{"formula": "VMo2Pd5Pt5", "sg": "I-4m2", "xc": "ML-r2SCAN", "reflectivity for light of wavelength 550 nm [%]": 68}
{"formula": "Nb3V29Cr3Co3Pd6", "sg": "F-43m", "xc": "ML-r2SCAN", "reflectivity for light of wavelength 550 nm [%]": 63}
{"formula": "Sr3Rh4Ga2", "sg": "C2/m", "xc": "ML-r2SCAN", "reflectivity for light of wavelength 550 nm [%]": 50}
{"formula": "BaSc2MgAu4", "sg": "R-3m", "xc": "ML-r2SCAN", "reflectivity for light of wavelength 550 nm [%]": 57}
{"formula": "NiAg2Zn", "sg": "Imm2", "xc": "ML-r2SCAN", "reflectivity for light of wavelength 550 nm [%]": 61}
{"formula": "Ca2RhCu", "sg": "P4/mmm", "xc": "ML-r2SCAN", "reflectivity for light of wavelength 550 nm [%]": 64}
{"formula": "Hf2RhMgNi", "sg": "P2_1/m", "xc": "ML-r2SCAN", "reflectivity for light of wavelength 550 nm [%]": 50}
{"formula": "Mn2Nb2Al2In5", "sg": "Fm-3m", "xc": "ML-r2SCAN", "reflectivity for light of wavelength 550 nm [%]": 51}
{"formula": "Ni5TlSi", "sg": "P4/mbm", "xc": "ML-r2SCAN", "reflectivity for light of wavelength 550 nm [%]": 58}
{"formula": "TiWCr2", "sg": "Pmmn", "xc": "ML-r2SCAN", "reflectivity for light of wavelength 550 nm [%]": 57}
{"formula": "GaSb4Te7", "sg": "P-3m1", "xc": "ML-r2SCAN+rVV10", "reflectivity for light of wavelength 550 nm [%]": 70}
{"formula": "CeCoRhSi2", "sg": "I-4m2", "xc": "ML-r2SCAN", "reflectivity for light of wavelength 550 nm [%]": 47}
{"formula": "Hf3SiO", "sg": "Cmcm", "xc": "ML-r2SCAN", "reflectivity for light of wavelength 550 nm [%]": 50}
{"formula": "Y3Pd4Rh", "sg": "P4/mmm", "xc": "ML-r2SCAN", "reflectivity for light of wavelength 550 nm [%]": 50}
{"formula": "Sc4GaF3", "sg": "Pm-3m", "xc": "ML-r2SCAN", "reflectivity for light of wavelength 550 nm [%]": 52}
{"formula": "Ir2GeSi", "sg": "P2_1/m", "xc": "ML-r2SCAN", "reflectivity for light of wavelength 550 nm [%]": 41}
{"formula": "RhPd6Pt", "sg": "P4/mmm", "xc": "ML-r2SCAN", "reflectivity for light of wavelength 550 nm [%]": 72}
{"formula": "YMgPtAu", "sg": "F-43m", "xc": "ML-r2SCAN", "reflectivity for light of wavelength 550 nm [%]": 60}
{"formula": "RhPt2Au2", "sg": "I4/mmm", "xc": "ML-r2SCAN", "reflectivity for light of wavelength 550 nm [%]": 70}
{"formula": "Na2Sr4Zn6TcPb", "sg": "P-3m1", "xc": "ML-r2SCAN", "reflectivity for light of wavelength 550 nm [%]": 55}
{"formula": "Ni3CuZn4", "sg": "Pmmm", "xc": "ML-r2SCAN", "reflectivity for light of wavelength 550 nm [%]": 54}
{"formula": "WRhPt4", "sg": "Pmmm", "xc": "ML-r2SCAN", "reflectivity for light of wavelength 550 nm [%]": 69}
{"formula": "VNbMo", "sg": "Cm", "xc": "ML-r2SCAN", "reflectivity for light of wavelength 550 nm [%]": 60}
{"formula": "Ga8C3O4N", "sg": "R-3m", "xc": "ML-r2SCAN", "reflectivity for light of wavelength 550 nm [%]": 15}